Estimates for ideal, clean interfaces

P3121 GeO2(10-10) on Pnma LaGaO3(110) by surrogate r2SCAN+rVV10 → W_sep 2.35 J m-2
Ta(110) grown on Ba4Sb2O(001) by surrogate r2SCAN+rVV10 (remark: this method failed a lab check: work of separation) → W_sep 1.35 J m-2
CaGeN2(110) grown on InPO4(010) by surrogate r2SCAN+rVV10 → W_sep 0.83 J m-2
Fd-3m Ca2Nb2O7(110) on I41/amd TiO2(101) by surrogate r2SCAN+rVV10 → W_sep 1.02 J m-2
Ir4Si5(100) grown on CoSn2(100) by surrogate r2SCAN+rVV10 → W_sep 2.09 J m-2
P-3m1 La2O2S(01-11) on R-3m RbTbSe2(10-11) by surrogate r2SCAN+rVV10 → W_sep 0.75 J m-2
P21/m ZrS3(001) on P21/c As2Se3(010) by surrogate r2SCAN+rVV10 → W_sep 0.26 J m-2
HoTl(111) grown on Hf2S(0001) by surrogate r2SCAN+rVV10 → W_sep 2.75 J m-2
CoSn(20-21) grown on MnIr(101) by surrogate r2SCAN+rVV10 → W_sep 3.32 J m-2
TaO2(101) grown on Cu(100) by surrogate r2SCAN+rVV10 → W_sep 1.7 J m-2
NaF(100) grown on NbBO4(110) by surrogate r2SCAN+rVV10 → W_sep 0.22 J m-2
Cmcm Zr3AlN(001) on Ibam SiSe2(110) by surrogate r2SCAN+rVV10 (remark: this method failed a lab check: work of separation) → W_sep 1.81 J m-2
Fm-3m TaN(100) on Pm-3m CuAu3(100) by surrogate r2SCAN+rVV10 → W_sep 2.3 J m-2
Pd7Se2(10-1) grown on HfSi(210) by surrogate r2SCAN+rVV10 → W_sep 3.23 J m-2
Y3TaO7(010) grown on cubic ZrO2(110) by surrogate r2SCAN+rVV10 → W_sep 1.3 J m-2
CuGaS2(101) grown on hexagonal MoS2(0001) by surrogate r2SCAN+rVV10 → W_sep 0.27 J m-2
Hf2Si(001) grown on Mo(110) by surrogate r2SCAN+rVV10 → W_sep 4.63 J m-2
PtGe2(110) grown on Cu2CdGeSe4(001) by surrogate r2SCAN+rVV10 (remark: this method failed a lab check: work of separation) → W_sep 0.65 J m-2
Cd(0001) grown on Pd20Te7(11-20) by surrogate r2SCAN+rVV10 → W_sep 1.81 J m-2
ScAs(100) grown on CaP(10-10) by surrogate r2SCAN+rVV10 (remark: this method failed a lab check: work of separation) → W_sep 1.2 J m-2
KInTe2(100) grown on Sb2Te3(0001) by surrogate r2SCAN+rVV10 → W_sep 0.24 J m-2
NiSi2(111) grown on TmAu(111) by surrogate r2SCAN+rVV10 → W_sep 2.68 J m-2
PdCoO2(0001) grown on Ti3InN(111) by surrogate r2SCAN+rVV10 → W_sep 5.49 J m-2
Immm Nb3B4(001) on Fm-3m Al(100) by surrogate r2SCAN+rVV10 → W_sep 3.52 J m-2